Estimated by a model fitted to DFT

{"formula": "HfO2", "sg": "Pca21", "case": "Y on Hf's site next to a vacancy of Hf", "xc": "ML-predicted HSE06", "binding energy (energy released on pairing) for Y_{Hf}⁻¹ + V_{Hf}⁻² -> (Y_{Hf}–V_{Hf})⁻³ [eV]": -0.05}